Estimates for ideal, clean interfaces

compound; functional; remark; work of separation [J/m^2]
α2-Ti3Al(0001) covered by perovskite Ti3AlC(110); ML-r2SCAN+rVV10; -; 3.99
Tl(0001)/NiSi2(111); ML-r2SCAN+rVV10; this method has passed no lab check, and failed one on pairs that react; 1.23